Output of a DFT surrogate for known or invented materials (not simulated directly):

Q: What does ML-r2SCAN shifted to the HSE06 gap give for Cs2KSi2GeTe6 (space group Ama2)?
A: The n∞ is 2.49.

Q: What does ML-r2SCAN shifted to the HSE06 gap give for Ga2SiO5 (space group Cmc2_1)?
A: The n∞ is 1.71.

Task: estimate the ML-r2SCAN+rVV10 shifted to the HSE06 gap result for BiCdBr (space group P2_1/m).
Answer: n∞ 3.08

Task: estimate the ML-r2SCAN+rVV10 shifted to the HSE06 gap result for CsCu2SbBr6 (space group R-3).
Answer: n∞ 2.04

Task: estimate the ML-r2SCAN shifted to the HSE06 gap result for ZrAuGa (space group F-43m).
Answer: n∞ 4.41

Q: What does ML-r2SCAN shifted to the HSE06 gap give for Rb4U3O8(AsO4)2 (space group P2_1/m)?
A: The n∞ is 1.77.

Q: What does ML-r2SCAN+rVV10 shifted to the HSE06 gap give for RbBiSeS (space group P-1)?
A: The n∞ is 2.62.

Task: estimate the ML-r2SCAN+rVV10 shifted to the HSE06 gap result for LuPoCl (space group Pmmn).
Answer: n∞ 2.58

Q: What does ML-r2SCAN+rVV10 shifted to the HSE06 gap give for InGaBr4 (space group P2/c)?
A: The n∞ is 1.98.

Task: estimate the ML-r2SCAN+rVV10 shifted to the HSE06 gap result for KLiZrSe3 (space group Cmcm).
Answer: n∞ 2.64

Q: What does ML-r2SCAN shifted to the HSE06 gap give for Li10La2Dy5Sb3Se20 (space group P6_3mc)?
A: The n∞ is 2.67.

Q: What does ML-r2SCAN shifted to the HSE06 gap give for Cu2(BO3)Cl (space group R-3c)?
A: The n∞ is 1.85.

Task: estimate the ML-r2SCAN+rVV10 shifted to the HSE06 gap result for Y2S6O21 (space group P-1).
Answer: n∞ 1.60

Q: What does ML-r2SCAN+rVV10 shifted to the HSE06 gap give for Ba2CaIn2As4 (space group C2/m)?
A: The n∞ is 3.28.

Task: estimate the ML-r2SCAN shifted to the HSE06 gap result for Zn2MoO4(SeO3)2 (space group Pnma).
Answer: n∞ 1.90

Q: What does ML-r2SCAN+rVV10 shifted to the HSE06 gap give for Sm3InS6 (space group Cmc21)?
A: The n∞ is 2.46.